Values estimated by a neural network for possibly hypothetical materials (not simulated directly)

With an ML model of a dielectric-dependent hybrid + spin-orbit coupling, we obtain for the strontium germanate/calcium stannate heterojunction, coherently strained to (001)-oriented LaAlO3 (remark: this method failed a lab check) an electron barrier from the first layer into the second of 2.20 eV.

With an ML model of a dielectric-dependent hybrid + spin-orbit coupling, we obtain for BaHf0.75Ti0.25O3/BiLuO3 on PbTiO3(001) (remark: this method failed a lab check) an electron barrier from the first layer into the second of 0.47 eV.

Calculations on β-Al0.25In0.25Ga1.5O3/β-AlGaO3 on β-Ga2O3(010) with an ML model of a dielectric-dependent hybrid + spin-orbit coupling (remark: this method failed a lab check) yield an electron barrier from the first layer into the second of 1.09 eV.

With an ML model of a dielectric-dependent hybrid + spin-orbit coupling, we obtain for K0.5Na0.5TaO3/NaTa0.75Nb0.25O3 on BiAl0.25Sc0.75O3(001) (remark: this method failed a lab check) an electron barrier from the first layer into the second of -0.07 eV.

With an ML model of a dielectric-dependent hybrid + spin-orbit coupling, we obtain for the lanthanum gallate/La0.5Y0.5GaO3 heterojunction, coherently strained to (001)-oriented KSbO3 (remark: this method failed a lab check) an electron barrier from the first layer into the second of 0.11 eV.

With an ML model of a dielectric-dependent hybrid + spin-orbit coupling, we obtain for the β-Al0.5Ga1.5O3/β-Al1.25Ga0.75O3 heterojunction, coherently strained to (010)-oriented β-Al0.75Ga1.25O3 (remark: this method failed a lab check) an electron barrier from the first layer into the second of 0.85 eV.

With an ML model of a dielectric-dependent hybrid + spin-orbit coupling, we obtain for LaAl0.75Sc0.25O3/CaHfO3 on Ba0.5Sr0.5Zr0.25Ti0.75O3(001) (remark: this method failed a lab check) an electron barrier from the first layer into the second of 0.31 eV.

With an ML model of a dielectric-dependent hybrid + spin-orbit coupling, we obtain for the bismuth indate/lead hafnate heterojunction, coherently strained to (001)-oriented KNbO3 (remark: this method failed a lab check) an electron barrier from the first layer into the second of -0.50 eV.